# Machine-learning estimates

Task: estimate the ML-r2SCAN+rVV10 result for amorphous Co–H (62 at.% Co and 38 at.% H, 1.579 g/cm3) (remark: a learned potential made the glass).
Answer: Young's modulus 104 GPa

Task: estimate the ML-DFT (r2SCAN) result for Fe–Hf–Co glass (66 at.% Fe, 23 at.% Hf and 11 at.% Co) (remark: a learned potential made the glass; the modulus is about 15% above a fully relaxed glass's).
Answer: Young's modulus 131 GPa

Q: What does ML-r2SCAN+rVV10 give for amorphous silicon-boron-carbon-nitrogen (67 at.% Si, 8 at.% B, 12 at.% C and 13 at.% N, 2.429 g/cm3) (remark: a learned potential made the glass)?
A: The Young's modulus is 148 GPa.

Task: estimate the ML-r2SCAN+rVV10 result for amorphous Mg68Zr32 oxynitride with 28% N (remark: a learned potential made the glass).
Answer: Young's modulus 131 GPa

Task: estimate the ML-r2SCAN+rVV10 result for amorphous Al-Si-O-N (cation ratio Al:Si = 67:33, N/(N+O) = 0.18) (remark: a learned potential made the glass).
Answer: Young's modulus 148 GPa

Q: What does ML-r2SCAN+rVV10 give for amorphous Ca-Al-O-N (cation ratio Ca:Al = 62:38, N/(N+O) = 0.51) (remark: a learned potential made the glass)?
A: The Young's modulus is 97 GPa.

Task: estimate the ML-r2SCAN+rVV10 result for amorphous W–Sb–Se (27 at.% W, 57 at.% Sb and 16 at.% Se) (remark: a learned potential made the glass).
Answer: Young's modulus 49.3 GPa

Q: What does ML-r2SCAN+rVV10 give for amorphous Zn0.44Si0.29W0.27Ox (remark: a learned potential made the glass)?
A: The Young's modulus is 55 GPa.

Q: What does ML-r2SCAN+rVV10 give for amorphous In-Zn-Sn-O (cation ratio In:Zn:Sn = 83:10:7) (remark: a learned potential made the glass)?
A: The Young's modulus is 110 GPa.

Task: estimate the ML-r2SCAN+rVV10 result for amorphous Y43Se49Te8 (remark: a learned potential made the glass).
Answer: Young's modulus 51.8 GPa

Task: estimate the ML-DFT (r2SCAN) result for amorphous Ni70W15In15 (remark: a learned potential made the glass; the modulus is about 15% above a fully relaxed glass's).
Answer: Young's modulus 116 GPa

Q: What does ML-r2SCAN+rVV10 give for amorphous Ni63Te29Ge8 oxide (remark: a learned potential made the glass)?
A: The Young's modulus is 71 GPa.